Learned estimates of DFT results for materials that may not exist:

When P on Se's site in Cu3VSe4 in P-43m is calculated with ML-HSE06 (remark: further charges may be stable), the acceptor level (0/1−) below Ec is 1.20 eV.
When amorphous Hf₀.₆₁Ti₀.₂₁Ta₀.₁₈O₂.₀₉ is calculated with ML-r2SCAN+rVV10 (remark: a learned potential made the glass), the ⟨CN_cation⟩ is 6.18.
We ran ML-r2SCAN+rVV10 on the (001) face of Rb₂PdSe₂ in Immm and found that its predicted band gap energy at the crystal face is 1.00 eV.
When a neutral copper vacancy in Ni₄Cu₄ZnAl₇ in P4̄3m is calculated with ML-r²SCAN, the vacancy-induced change in total magnetic moment is -0.001 Bohr magnetons.
We ran ML-r²SCAN on Zr₂TiAl₄P₄ in Pm and found that its density ρ is 4.08 g cm⁻³.
When InSb (100)/SnO₂ (110) is calculated with ML-r2SCAN+rVV10, the d_min (film–substrate) is 2.14 Å.
We ran ML-r²SCAN on Ba3CuO4 in Pm-3m and found that its integrated IR intensity (strongest peak) is 2276 km/mol.
When Rh₃PtZn₄ in P4/mmm is calculated with ML-r²SCAN, the mean imaginary part of the interband dielectric function from 800 to 2500 nm is 20.5.
We ran ML-r²SCAN on Sr₂Ti₉CuSn₉Pt₄₉ in R3m and found that its mean imaginary part of the interband dielectric function from 800 to 2500 nm is 39.7.
We ran ML-r²SCAN on SrGa₂O₄ in P4₁22 and found that its electronic zero-frequency reflectivity R(0) is 0.086.
We ran ML-r²SCAN on trigonal LaF₃ and found that its Young modulus is 112 GPa.
We ran ML-r²SCAN on BaLa₈Cu₄Ag₃ in C2/c and found that its stiffness matrix element C13 is 26 GPa.
When P2Zn2Bi in I4/mmm is calculated with ML-r²SCAN, the solar absorptance αs (opaque) is 49.1 %.
We ran ML-r²SCAN on Mn₁₅CoSi₆ in P4̄ and found that its elastic anisotropy index Aᵁ is 0.51.
When MoSiB₃ in Cmcm is calculated with ML-r²SCAN, the largest sphere-integrated spin magnetic moment is 0.38 Bohr magnetons.
We ran ML-r2SCAN+rVV10 on K16LiV8Be7H48 in R3m and found that its density ρ is 1.92 g cm⁻³.